Approximate values from a learned model for known or invented materials (not first-principles results).

Calculations on Ni5GeB (space group P4/mnc) with ML-DFT-r2SCAN yield an estimated band gap of 0.00 eV. Calculations on Mg18Zn2SiPd4Pb2 (space group P3m1, #156) with ML-DFT-r2SCAN yield an estimated band gap of 0.00 eV.